Values estimated by a neural network for materials that may not exist (not first-principles results):

When orthorhombic CuMg14AlO16 in Pmmm, #47 is calculated with ML-HSE06, the estimated electronic band gap is 2.4 eV.

We ran ML-HSE06 on Ba4OCl6 in P63mc and found that its estimated electronic band gap is 6.0 eV.

We ran ML-HSE06 on ZrMg2Ni2Pd2Sn4 in Amm2 and found that its estimated electronic band gap is 0.0 eV.

When tetragonal LaMg2PN4 in P41212, #92 is calculated with an ML model of an optimally tuned hybrid with spin-orbit coupling, the estimated electronic band gap is 3.8 eV.

When cubic Ir2CrSi in Fd-3m, #227 is calculated with ML-HSE06, the estimated electronic band gap is 0.0 eV.

When Ca2NpI4F2 in C2/m is calculated with ML-HSE06, the estimated electronic band gap is 1.9 eV.

We ran ML-HSE06 on monoclinic Rb8F4Cl3 in C2/m, #12 and found that its estimated electronic band gap is 0.0 eV.

We ran ML-HSE06 on AgBi3Te5 in C2/m and found that its estimated electronic band gap is 0.5 eV.

When orthorhombic Ba3CaGe3Bi2B2O16 in Pnma, #62 is calculated with ML-HSE06, the estimated electronic band gap is 4.9 eV.

We ran ML-HSE06 on Cr4SnTe4S4 in P-1 and found that its estimated electronic band gap is 0.0 eV.

We ran ML-DD-r2SCANH with spin-orbit coupling on triclinic La10Bi8Se27 in P1, #1 and found that its estimated electronic band gap is 1.1 eV.

When tetragonal Ag2Th2N2PoS in P4/nmm, #129 is calculated with ML-HSE06, the estimated electronic band gap is 1.1 eV.

We ran ML-DD-RSH-CAM with spin-orbit coupling on LiCrZrS4 in Imma and found that its estimated electronic band gap is 2.2 eV.

We ran ML-DD-RSH-CAM with spin-orbit coupling on triclinic C3H7ClN8 in P-1, #2 and found that its estimated electronic band gap is 6.6 eV.

When U2SeS3F4 in R-3m is calculated with ML-HSE06+D3, the estimated electronic band gap is 1.5 eV.

When monoclinic GdScSiO5 in P21/c, #14 is calculated with ML-HSE06, the estimated electronic band gap is 6.4 eV.

We ran ML-HSE06+D3 on tetragonal Zn2AuAlS4 in I-42m, #121 and found that its estimated electronic band gap is 2.6 eV.

When monoclinic MgGaAlSnAs4 in Pc, #7 is calculated with ML-HSE06, the estimated electronic band gap is 1.5 eV.

We ran ML-HSE06 on trigonal TiSnPd3Se2 in P-31m, #162 and found that its estimated electronic band gap is 0.0 eV.

We ran ML-HSE06 on rhombohedral Ra2Cd2P3H3 in R-3m, #166 and found that its estimated electronic band gap is 1.5 eV.

We ran ML-G0W0 with spin-orbit coupling on trigonal Mg7HgZn4O12 in P3m1, #156 and found that its estimated electronic band gap is 2.9 eV.

We ran ML-HSE06 on monoclinic Na3Ta2MoN6 in C2/m, #12 and found that its estimated electronic band gap is 0.2 eV.

We ran ML-HSE06 on tetragonal Au2GaAlSc4 in I-4, #82 and found that its estimated electronic band gap is 0.0 eV.

When Mo3O8(SO4) in P1 is calculated with ML-HSE06+D3, the estimated electronic band gap is 3.0 eV.

We ran ML-HSE06+D3 on orthorhombic Lu2PoO2 in Immm, #71 and found that its estimated electronic band gap is 1.5 eV.

When orthorhombic Cs2CoMnS4 in Pnma, #62 is calculated with ML-HSE06, the estimated electronic band gap is 1.5 eV.

When orthorhombic Rb2CsBi2F10 in Pmmm, #47 is calculated with ML-HSE06, the estimated electronic band gap is 0.0 eV.

We ran ML-HSE06 on Ba7PdAg4 in Cm and found that its estimated electronic band gap is 0.0 eV.

We ran an ML model of an optimally tuned hybrid with spin-orbit coupling on tetragonal MgFe2CdS4 in I-42m, #121 and found that its estimated electronic band gap is 2.8 eV.

We ran ML-DD-r2SCANH with spin-orbit coupling on tetragonal InGaAl2S4 in I422, #97 and found that its estimated electronic band gap is 1.2 eV.

When hexagonal La6Pu4Ge2Pd3S25 in P63mc, #186 is calculated with ML-HSEsol, the estimated electronic band gap is 1.4 eV.

When BiBrF2 in Cmcm is calculated with ML-HSE06, the estimated electronic band gap is 3.9 eV.